Machine-learning estimates, not calculations

ZrO2 (P42/nmc), Pt migration by the interstitial mechanism, tetragonal, charge +2 by estimated r2SCAN => migration enthalpy 1.94 eV
Si (Fd-3m), Re hopping via vacancies, diamond-cubic, on Si's site, paired with a vacancy of Si, charge 0 by estimated HSE06 => kinetic barrier to long-range diffusion 1.92 eV
CaF2 (Fm-3m), migration of interstitial Pt, fluorite-type, charge +2 by ML-predicted HSE06 => diffusion barrier 2.11 eV
SnO2 (P42/mnm), migration of interstitial Ta, rutile, charge +1 by ML-estimated r2SCAN => activation energy for migration 1.5 eV
La2O3 (P-3m1), carbon migration by the vacancy mechanism, hexagonal, on O's site, paired with a vacancy of O, charge +2 by ML-estimated r2SCAN => migration barrier 0.98 eV
TiC, F(Ti) diffusing via V(Ti), rock-salt by ML-estimated r2SCAN => migration barrier 5.01 eV
CdTe, C substituting Cd and migrating via a Cd vacancy, q = 0, zinc-blende by ML-predicted HSE06 => migration barrier 2.41 eV
LiTaO3, Co interstitial in charge state +1, rhombohedral by estimated r2SCAN => migration energy 1.39 eV